Estimated by a model fitted to DFT

Formula	Space group	Case	Method	Remark	(2+/+) charge transition level above the VBM [eV]
3C-SiC	#216	complex of a Pd atom occupying a C lattice site and a C vacancy defect	estimated HSE06 hybrid DFT	shallow levels aren't counted	0.78